Rough figures, taken from calculations and perturbed at random

formula; space group; system; method; remark; result
β-Ga2O3; -; substitutional carbon on the oxygen sublattice paired with a Hf_Ga substitution; approximate HSE06; "C_O–Hf_Ga(+5) may not be converged; the host may rearrange around C_O–Hf_Ga(+5)"; binding energy for C_O(+4) + Hf_Ga(+1) → C_O–Hf_Ga(+5) -2.09 eV
4H-SiC; P63mc; nearest-neighbour pair of Cl on the C sublattice and one N atom in place of a host C atom; approximate HSE06; -; binding energy of the +2 complex -0.08 eV